Q: What does ML-HSEsol give for CdHgTe2 [R3m, no. 160]?
A: The low-frequency dielectric constant is 14.3.